Surrogate-model predictions

Fm-3m KCl(100) on P63/mmc BaAgP(10-10) was studied in ML-predicted r2SCAN+rVV10, where its interfacial work of separation equals 0.4 J/m^2. an Ir3Si(001)/Cu(111) stack was studied in ML-predicted r2SCAN+rVV10, where its interfacial work of separation equals 4.2 J/m^2. Pm-3m BaSnO3(110) on R-3m KNdS2(10-14) was studied in ML-predicted r2SCAN+rVV10, where its interfacial work of separation equals 1 J/m^2. Within ML-predicted r2SCAN+rVV10, a SrMg(100)/Cu3Al(001) stack is found to have an interfacial work of separation of 2.3 J/m^2.